Values estimated by a neural network for real and hypothetical materials:

Q: What does ML-r2SCAN+rVV10 give for Pu₄Ta₂Ti₂MnTe₄ (space group C2/m)?
A: The predicted E_gap is 0.00 eV.

Q: What does ML-r2SCAN+rVV10 with HSE06 band edges give for the 1L SnS₂/Al(111) interface (remark: this method failed a lab check)?
A: The n-type barrier height is 0.88 eV.

Task: estimate the ML-r2SCAN meta-GGA result for Lu₂BC₂ (space group I4/mmm).
Answer: average linear thermal expansion coefficient at room temperature 6.9 ppm/K

Task: estimate the ML-r2SCAN meta-GGA result for CaRuF₅ (space group C2/c).
Answer: m_h* 7.2 m₀

Q: What does ML-r2SCAN with HSE06 band edges give for Rh₂Sb/AlN(0001̄) (remark: this method failed a lab check)?
A: The n-type barrier height is 3.46 eV.

Task: estimate the ML-r2SCAN meta-GGA result for Ra₅ZrTi₃O₁₃ (space group I4mm).
Answer: formation enthalpy -3.31 eV per atom

Q: What does ML-r2SCAN+rVV10 with HSE06 band edges give for the tetragonal Hf₅Te₄(100)/hexagonal AlN(101̄0) contact (remark: this method failed a lab check)?
A: The n-type barrier height is 2.49 eV.

Q: What does ML-r2SCAN meta-GGA give for largely disordered LuZn/HfSiO₄, with 7 interfacial O atoms per nm² (remark: a learned potential made the glass)?
A: The W_sep (unrelaxed) is 2.94 J/m^2.

Q: What does ML-r2SCAN meta-GGA give for Nb₃WMo₆ (space group P2₁/m)?
A: The compression modulus is 250 GPa.

Task: estimate the ML-r2SCAN with HSE06 band edges result for a vacancy on the S sublattice in NaAlSeS (space group I2₁2₁2₁) (remark: further charges may be stable).
Answer: acceptor ionization energy (0/-) 3.72 eV

Q: What does ML-r2SCAN meta-GGA give for W₂ZnB₂ (space group Cmmm)?
A: The shear modulus μ is 150 GPa.

Task: estimate the ML-r2SCAN+rVV10 result for the beryllium diboride (112̄1) surface (space group P6/mmm).
Answer: γ_surf 1.56 J/m^2

Task: estimate the ML-r2SCAN with HSE06's shift result for amorphous Al₀.₄Si₀.₃Ti₀.₂₂P₀.₀₈O₁.₈₄ (remark: a learned potential made the glass; this method failed a lab check).
Answer: predicted optical band gap (Tauc) 4.50 eV

Q: What does ML-HSE06 with spin–orbit coupling give for the MgSe₁₋ₓTeₓ (x = 0.875)/CdₓMg₁₋ₓTe (x = 0.4375) heterojunction, (001) orientation, at the in-plane lattice constant of CdTe (remark: this method failed a lab check)?
A: The conduction band discontinuity ΔE_c (positive if higher in Cd₀.₄₃₇₅Mg₀.₅₆₂₅Te) is -0.36 eV.

Task: estimate the ML-r2SCAN+rVV10 result for NiSn3As4 (space group I-42m).
Answer: predicted E_gap 0.00 eV

Task: estimate the ML-r2SCANh result for SrSc₂(SeO₃)₄ (space group P1̄) (remark: without LO-TO splitting).
Answer: highest optical phonon frequency at Γ 902 cm-1